| compound | symmetry | case | theory | remark | result |
|---|---|---|---|---|---|
| Zn6TeSe2F6 | P-3, trigonal | fluorine-on-tellurium antisite (F(Te)) | ML-r2SCAN with HSE06 band edges | further charges may be stable | ε(-/0) − Ev 2.0 eV |
| (111) MgCd7Sc8P8S8 surface | P1, triclinic | - | ML-r2SCAN | - | surface energy σ 0.7 J/m² |
| yttrium orthoaluminate (001)/antimony (0001) interface | - | - | ML-r2SCAN+rVV10 with HSE06 band edges | - | electron barrier height 4.0 eV |
| In2Fe20B3As6N4 | Imm2 | - | ML-r2SCAN | - | estimated VBM–CBM gap 0.0 eV |
| gallium phosphide (110) [F-43m]/copper gallium diselenide (101) [I-42d] | - | - | ML-r2SCAN+rVV10 | this method failed a lab check | work of interfacial separation 0.8 J/m² |
| (11-20) Sr3LaRh8 surface | R3m, rhombohedral | - | ML-r2SCAN | - | surface energy σ 1.4 J/m² |
| Mg2HgCdSe4 | P21, monoclinic | - | ML-HSE06 with spin-orbit coupling where it matters, averaged at 300 K, over all directions | - | average hole effective mass (HSE06) 1.0 mₑ |
| BaNbSbO6 | P-31c, trigonal | - | ML-r2SCAN | - | hole effective mass 3.1 mₑ |
| Ti3NbRh2 | P4/mmm, tetragonal | - | ML-r2SCAN | - | shear modulus of elasticity 51 GPa |
| CaGa2Te2 | R-3m, rhombohedral | - | ML-r2SCAN+rVV10 | - | shear modulus of elasticity 23 GPa |
| Na4Cd48InGa3 | F-43m, cubic | - | ML-r2SCAN, quasi-harmonic to first order | - | mean linear thermal expansion coefficient at 300 K from r2SCAN 25 ×10⁻⁶ K⁻¹ |
| MgCo2Ge3S2O12 | P-3m1, trigonal | - | ML-PBEsol | - | shear modulus of elasticity 37 GPa |